P42/mnm FeF2(001) on I4/mmm Ca2ZnN2(001) / ML-r²SCAN+rVV10 with HSE06 band edges / ΔE_v (FeF2 relative to Ca2ZnN2) -1.01 eV
AcZnIO6 (P312) / ML-DFT (r2SCAN) / effective mass of holes 5.5 mₑ